Output of a DFT surrogate for known or invented materials (not calculations)

ML-DFT-r2SCAN run on ScPt9In2 (P6_3/mmc) finished: maximum plasma frequency = 4.1 eV
ML-DFT-r2SCAN run on Ta3NbMn8 (P3m1) finished: maximum plasma frequency = 1.6 eV
ML-DFT-r2SCAN run on Nb5RhBi2 (P-4m2) finished: maximum plasma frequency = 2.8 eV
ML-DFT-r2SCAN run on Ta3Mn6V3NiGe9Ir8 (P-4m2) finished: maximum plasma frequency = 2.2 eV
ML-r²SCAN+rVV10 run on CuPdS4 (P-1) finished: maximum plasma frequency = 1.6 eV
ML-DFT-r2SCAN run on N4Fe2Au3 (C2/m) finished: maximum plasma frequency = 2.7 eV
ML-DFT-r2SCAN run on Y3IrO (Cmcm) finished: maximum plasma frequency = 2.8 eV
ML-DFT-r2SCAN run on RbTl (P6_3/mmc) finished: maximum plasma frequency = 1.0 eV
ML-DFT-r2SCAN run on Mn2Rh6Zn (C2/m) finished: maximum plasma frequency = 3.0 eV
ML-r²SCAN+U run on Sb2FeIrO7 (Imma) finished: maximum plasma frequency = 1.5 eV
ML-DFT-r2SCAN run on Ca4HfAgSb2Pd9 (I4/mmm) finished: maximum plasma frequency = 4.0 eV
ML-DFT-r2SCAN run on Ba2La2Zn3Sn (P-4) finished: maximum plasma frequency = 1.9 eV
ML-DFT-r2SCAN run on La4In4Co3Sb3 (C2/m) finished: maximum plasma frequency = 2.0 eV
ML-DFT-r2SCAN run on Hf2Au2Ag (P4_2/mnm) finished: maximum plasma frequency = 3.8 eV
ML-DFT-r2SCAN run on Cs3Pa3Ni7C12 (C2/m) finished: maximum plasma frequency = 1.9 eV
ML-DFT-r2SCAN run on Ga11AgRh2Au10 (Pnma) finished: maximum plasma frequency = 5.6 eV
ML-DFT-r2SCAN run on CaRuCuGe2 (I-4m2) finished: maximum plasma frequency = 4.5 eV
ML-r²SCAN+rVV10 run on LaIrIn4 (Cmcm) finished: maximum plasma frequency = 5.1 eV
ML-DFT-r2SCAN run on BaMoRuAs2 (I-4m2) finished: maximum plasma frequency = 3.3 eV
ML-DFT-r2SCAN run on Sc3Mg2 (P4/mbm) finished: maximum plasma frequency = 3.0 eV
ML-DFT-r2SCAN run on Ta11OsSi24 (C2) finished: maximum plasma frequency = 2.6 eV
ML-DFT-r2SCAN run on Ag3IrSi2 (Pnma) finished: maximum plasma frequency = 4.2 eV
ML-DFT-r2SCAN run on V5Co7NiIr (I4/mmm) finished: maximum plasma frequency = 2.8 eV
ML-r²SCAN+rVV10 run on La2Y5Sc5Sb12 (Pm) finished: maximum plasma frequency = 1.8 eV
ML-DFT-r2SCAN run on Ni12MgSn3 (P4/mmm) finished: maximum plasma frequency = 2.6 eV
ML-r²SCAN+rVV10 run on Sc6Ge7Br (Cmcm) finished: maximum plasma frequency = 3.7 eV
ML-DFT-r2SCAN run on V2Se3 (P2_1/m) finished: maximum plasma frequency = 0.5 eV
ML-DFT-r2SCAN run on Sc3Zn4Si (P4/mmm) finished: maximum plasma frequency = 4.0 eV
ML-r²SCAN+rVV10 run on Sr2Ni (C2/m) finished: maximum plasma frequency = 2.6 eV
ML-DFT-r2SCAN run on SrMg9Zn13Sn9Pd2 (Amm2) finished: maximum plasma frequency = 4.5 eV
ML-DFT-r2SCAN run on CoSn3Au4 (C2/m) finished: maximum plasma frequency = 5.3 eV
ML-DFT-r2SCAN run on HfCuPtZn (I-4m2) finished: maximum plasma frequency = 3.7 eV